Estimates, from a fitted model

The reference value for the ML-estimated thermal conductivity of CuAl₆ is 0.209 W/(cm K).